Provenance: each value below was estimated by a machine-learned model emulating the named method, and none was calculated or measured. Some random noise has been added.

Applied to a Sc interstitial neighboring a Sc dopant on a Ge site in zinc-blende Si0.5Ge0.5 (ordered arrangement of the alloy atoms), estimated HSE06 hybrid DFT gives the association energy for neutral pair from neutral constituents (energy cost of separating the pair) as 2.1 eV.
With exchange and correlation described by estimated r2SCAN+rVV10, the relaxed work of separation (cost per unit area of detaching the film, with the impurity on the more favourable face) for RuAl (110) bonded to MoC (10-10) with F at 1/2 monolayer coverage in between (remark: this method has passed no lab check, and failed one on pairs that react) is 0.8 J/m^2.
For the F_Ge–Ru_i center in germanium, estimated HSE06 hybrid DFT gives the binding energy of the complex for neutral defects (> 0 is attractive) as 2.09 eV.
In this work, the relaxed interfacial work of separation for the Nb (110)/Ta2C (01-11) interface with Mn at an areal density of 2.3 nm^-2 (remark: not checked against measurements) at the estimated r2SCAN meta-GGA level is about 3.9 J/m^2.
